bilayer Sb2S3 (group 2) was studied in ML-r2SCAN+rVV10 (remark: this method failed a lab check), where its work of adhesion equals 0.291 J/m².
monoclinic Y₅GaGe₆O₂₁ [C2, #5] was studied in ML-PBE0, where its estimated electronic band gap equals 6.27 eV.